Estimates for ideal, clean interfaces

formula; theory; remark; interfacial work of separation [J m-2]
Pm-3m ThRh3(100) on P6422 TaSi2(0001); ML-r2SCAN+rVV10; -; 5.52
LuMg (110) [Pm-3m]/NbIr3 (100) [Pm-3m] interface; ML-r2SCAN+rVV10; -; 4.82
Im-3m Fe(110) on I4/mcm CoSn2(100); ML-r2SCAN+rVV10; -; 2.37
Mo3Si (100) [Pm-3n]/Au (111) [Fm-3m] interface; ML-r2SCAN+rVV10; -; 3.06
GaN (100) [F-43m]/InGaSb2 (001) [P-4m2] [zincblende (100)] interface; ML-r2SCAN+rVV10; -; 2.73
NiAl (110) [Pm-3m]/PtCoO2 (0001) [R-3m] interface; ML-r2SCAN+rVV10; -; 5.62
La (001)/Ti-terminated Ti3SiC2 (0001) stack; ML-r2SCAN+rVV10; this method has passed no lab check, and failed one on pairs that react; 2.43
Li(110) on Y2Si2O7(111) (thortveitite structure); ML-r2SCAN+rVV10; this method failed a lab check: a work of adhesion's change between two substrates; 1.28
Ca(111) on BaO(001) (rock salt structure); ML-r2SCAN+rVV10; this method failed a lab check: a work of adhesion's change between two substrates; 0.61
SrRuO3 (100) [Pnma]/Pd2B (010) [Pnnm] interface; ML-r2SCAN+rVV10; -; 2.27
BaAg5 (0001) [P6/mmm]/Ga2O3 (0001) [R-3c] interface; ML-r2SCAN+rVV10; this method failed a lab check: work of separation; 1.73
Pd2Ge (10-10) [P-62m]/HfO2 (10-1) [P2_1/c] interface; ML-r2SCAN+rVV10; this method failed a lab check: work of separation; 1.38
Pnma TlF3(010) on P42/mmc PtS(110); ML-r2SCAN+rVV10; -; 1.28
Co2MnGa (110) [Fm-3m]/ScVO4 (101) [I4_1/amd] interface; ML-r2SCAN+rVV10; this method failed a lab check: work of separation; 1.2
MoO2 (010) [P2_1/c]/BaSb2O6 (11-20) [P-31m] interface; ML-r2SCAN+rVV10; this method failed a lab check: work of separation; 2.03
Be (0001) [P6_3/mmc]/BaAl2O4 (0001) [P6_322] interface; ML-r2SCAN+rVV10; this method failed a lab check: work of separation; 1.19